Estimated by a model fitted to DFT

estimated r2SCAN gives As migration by the interstitial mechanism in ZnO in P63mc (wurtzite, charge +5) a migration barrier of 1.98 eV.
ML-predicted HSE06 gives Ta on Zr's site next to interstitial Cr in monoclinic ZrO2 in P21/c (remark: shallow levels aren't counted) a charge-state transition level (4+/3+) referenced to the VBM of 1.69 eV.
surrogate r2SCAN gives W diffusing interstitially in bulk 2H-MoS2 in P6_3/mmc (triply positive) a migration barrier of 1.45 eV.
estimated HSE06 gives a defect pair of the vanadium interstitial and a vacant O site in ZrSiO4 in I4_1/amd a pair binding energy for EF = Ev + Eg/2 (energy released on pairing) of 1.07 eV.